* Al0.5Ga0.5As0.8125Sb0.1875/In0.3125Ga0.6875As0.75P0.25 on In0.625Al0.375As(001): ML-HSE06 + spin-orbit coupling (remark: this method failed a lab check) conduction band offset (In<sub>0.3125</sub>Ga<sub>0.6875</sub>As<sub>0.75</sub>P<sub>0.25</sub> relative to Al<sub>0.5</sub>Ga<sub>0.5</sub>As<sub>0.8125</sub>Sb<sub>0.1875</sub>) -0.6 eV
* junction between GaAs<sub>0.5</sub>Sb<sub>0.5</sub> and In<sub>0.1875</sub>Al<sub>0.8125</sub>As<sub>0.5625</sub>Sb<sub>0.4375</sub>, pseudomorphic on In<sub>0.625</sub>Al<sub>0.375</sub>As(001): ML-HSE06 + spin-orbit coupling (remark: this method failed a lab check) conduction band offset (In<sub>0.1875</sub>Al<sub>0.8125</sub>As<sub>0.5625</sub>Sb<sub>0.4375</sub> relative to GaAs<sub>0.5</sub>Sb<sub>0.5</sub>) 0.5 eV
* In0.3125Al0.5Ga0.1875As0.1875P0.8125/GaP0.75Sb0.25 on GaAs(001): ML-HSE06 + spin-orbit coupling (remark: this method failed a lab check) conduction band offset (GaP<sub>0.75</sub>Sb<sub>0.25</sub> relative to In<sub>0.3125</sub>Al<sub>0.5</sub>Ga<sub>0.1875</sub>As<sub>0.1875</sub>P<sub>0.8125</sub>) 0.1 eV
* junction between GaSb and Ge, pseudomorphic on InP(001): ML-HSE06 + spin-orbit coupling (remark: this method failed a lab check) conduction band offset (Ge relative to GaSb) -0.6 eV
* In0.5Al0.0625Ga0.4375As/In0.5625Ga0.4375As0.8125Sb0.1875 on Zn0.25Cd0.75Se(001): ML-HSE06 + spin-orbit coupling (remark: this method failed a lab check) conduction band offset (In<sub>0.5625</sub>Ga<sub>0.4375</sub>As<sub>0.8125</sub>Sb<sub>0.1875</sub> relative to In<sub>0.5</sub>Al<sub>0.0625</sub>Ga<sub>0.4375</sub>As) 0.0 eV
* In0.25Ga0.75As0.3125Sb0.6875/InAs on GaSb(001): ML-HSE06 + spin-orbit coupling (remark: this method failed a lab check) conduction band offset (InAs relative to In<sub>0.25</sub>Ga<sub>0.75</sub>As<sub>0.3125</sub>Sb<sub>0.6875</sub>) -0.5 eV
* In0.5Ga0.5As/Si0.5Ge0.5 on InP(001): ML-HSE06 + spin-orbit coupling (remark: this method failed a lab check) conduction band offset (Si<sub>0.5</sub>Ge<sub>0.5</sub> relative to In<sub>0.5</sub>Ga<sub>0.5</sub>As) 0.1 eV
* junction between In<sub>0.1875</sub>Al<sub>0.375</sub>Ga<sub>0.4375</sub>As and Al<sub>0.0625</sub>Ga<sub>0.9375</sub>As<sub>0.875</sub>Sb<sub>0.125</sub>, pseudomorphic on GaAs(001): ML-HSE06 + spin-orbit coupling (remark: this method failed a lab check) conduction band offset (Al<sub>0.0625</sub>Ga<sub>0.9375</sub>As<sub>0.875</sub>Sb<sub>0.125</sub> relative to In<sub>0.1875</sub>Al<sub>0.375</sub>Ga<sub>0.4375</sub>As) -0.2 eV
* junction between Zn<sub>0.5625</sub>Cd<sub>0.4375</sub>Se and ZnTe, pseudomorphic on AlP<sub>0.0625</sub>Sb<sub>0.9375</sub>(001): ML-HSE06 + spin-orbit coupling (remark: this method failed a lab check) conduction band offset (ZnTe relative to Zn<sub>0.5625</sub>Cd<sub>0.4375</sub>Se) 1.1 eV
* CdS0.125Se0.875/In0.0625Al0.9375As on InP(001): ML-HSE06 + spin-orbit coupling (remark: this method failed a lab check) conduction band offset (In<sub>0.0625</sub>Al<sub>0.9375</sub>As relative to CdS<sub>0.125</sub>Se<sub>0.875</sub>) 0.9 eV
* junction between GaAs and Al<sub>0.1875</sub>Ga<sub>0.8125</sub>As<sub>0.75</sub>P<sub>0.25</sub>, pseudomorphic on AlP(001): ML-HSE06 + spin-orbit coupling (remark: this method failed a lab check) conduction band offset (Al<sub>0.1875</sub>Ga<sub>0.8125</sub>As<sub>0.75</sub>P<sub>0.25</sub> relative to GaAs) 0.0 eV
* GaAs/GaAs on In0.125Ga0.875P(001): ML-HSE06 + spin-orbit coupling (remark: this method failed a lab check) conduction band offset (second layer relative to the first layer) 0.0 eV
* junction between Si<sub>0.75</sub>Ge<sub>0.25</sub> and Si<sub>0.3125</sub>Ge<sub>0.6875</sub>, pseudomorphic on Si(110): ML-HSE06 + spin-orbit coupling (remark: this method failed a lab check) conduction band offset (Si<sub>0.3125</sub>Ge<sub>0.6875</sub> relative to Si<sub>0.75</sub>Ge<sub>0.25</sub>) 0.1 eV
* junction between In<sub>0.0625</sub>Al<sub>0.75</sub>Ga<sub>0.1875</sub>Sb and AlSb, pseudomorphic on CdS<sub>0.125</sub>Te<sub>0.875</sub>(001): ML-HSE06 + spin-orbit coupling (remark: this method failed a lab check) conduction band offset (AlSb relative to In<sub>0.0625</sub>Al<sub>0.75</sub>Ga<sub>0.1875</sub>Sb) 0.0 eV
* GaAs/GaP on In0.5Ga0.5P(001): ML-HSE06 + spin-orbit coupling (remark: this method failed a lab check) conduction band offset (GaP relative to GaAs) 0.0 eV
* junction between Hg<sub>0.5</sub>Zn<sub>0.375</sub>Mg<sub>0.125</sub>S and GaAs, pseudomorphic on InP(001): ML-HSE06 + spin-orbit coupling (remark: this method failed a lab check) conduction band offset (GaAs relative to Hg<sub>0.5</sub>Zn<sub>0.375</sub>Mg<sub>0.125</sub>S) 0.4 eV
* junction between Hg<sub>0.6875</sub>Zn<sub>0.3125</sub>S and Al<sub>0.6875</sub>Ga<sub>0.3125</sub>As<sub>0.4375</sub>Sb<sub>0.5625</sub>, pseudomorphic on GaAs(001): ML-HSE06 + spin-orbit coupling (remark: this method failed a lab check) conduction band offset (Al<sub>0.6875</sub>Ga<sub>0.3125</sub>As<sub>0.4375</sub>Sb<sub>0.5625</sub> relative to Hg<sub>0.6875</sub>Zn<sub>0.3125</sub>S) 1.1 eV
* junction between Si<sub>0.03125</sub>Ge<sub>0.96875</sub> and Al<sub>0.375</sub>Ga<sub>0.625</sub>As, pseudomorphic on Si(001): ML-HSE06 + spin-orbit coupling (remark: this method failed a lab check) conduction band offset (Al<sub>0.375</sub>Ga<sub>0.625</sub>As relative to Si<sub>0.03125</sub>Ge<sub>0.96875</sub>) 0.1 eV
* GaAs/ZnSe0.6875Te0.3125 on Zn0.875Cd0.125Se(001): ML-HSE06 + spin-orbit coupling (remark: this method failed a lab check) conduction band offset (ZnSe<sub>0.6875</sub>Te<sub>0.3125</sub> relative to GaAs) 0.3 eV
* junction between GaAs and GaP, pseudomorphic on GaAs(001): ML-HSE06 + spin-orbit coupling (remark: this method failed a lab check) conduction band offset (GaP relative to GaAs) 0.0 eV
* junction between In<sub>0.8125</sub>Ga<sub>0.1875</sub>As<sub>0.375</sub>P<sub>0.625</sub> and AlAs<sub>0.9375</sub>P<sub>0.0625</sub>, pseudomorphic on InP(001): ML-HSE06 + spin-orbit coupling (remark: this method failed a lab check) conduction band offset (AlAs<sub>0.9375</sub>P<sub>0.0625</sub> relative to In<sub>0.8125</sub>Ga<sub>0.1875</sub>As<sub>0.375</sub>P<sub>0.625</sub>) 0.4 eV
* junction between In<sub>0.25</sub>Al<sub>0.625</sub>Ga<sub>0.125</sub>Sb and In<sub>0.125</sub>Al<sub>0.6875</sub>Ga<sub>0.1875</sub>Sb, pseudomorphic on In<sub>0.6875</sub>Ga<sub>0.3125</sub>As(001): ML-HSE06 + spin-orbit coupling (remark: this method failed a lab check) conduction band offset (In<sub>0.125</sub>Al<sub>0.6875</sub>Ga<sub>0.1875</sub>Sb relative to In<sub>0.25</sub>Al<sub>0.625</sub>Ga<sub>0.125</sub>Sb) 0.0 eV
* junction between In<sub>0.8125</sub>Al<sub>0.1875</sub>P and In<sub>0.5</sub>Al<sub>0.1875</sub>Ga<sub>0.3125</sub>As, pseudomorphic on In<sub>0.75</sub>Al<sub>0.25</sub>As(001): ML-HSE06 + spin-orbit coupling (remark: this method failed a lab check) conduction band offset (In<sub>0.5</sub>Al<sub>0.1875</sub>Ga<sub>0.3125</sub>As relative to In<sub>0.8125</sub>Al<sub>0.1875</sub>P) -0.4 eV
* junction between Al<sub>0.125</sub>Ga<sub>0.875</sub>As and Al<sub>0.375</sub>Ga<sub>0.625</sub>As, pseudomorphic on Si<sub>0.375</sub>Ge<sub>0.625</sub>(001): ML-HSE06 + spin-orbit coupling (remark: this method failed a lab check) conduction band offset (Al<sub>0.375</sub>Ga<sub>0.625</sub>As relative to Al<sub>0.125</sub>Ga<sub>0.875</sub>As) 0.2 eV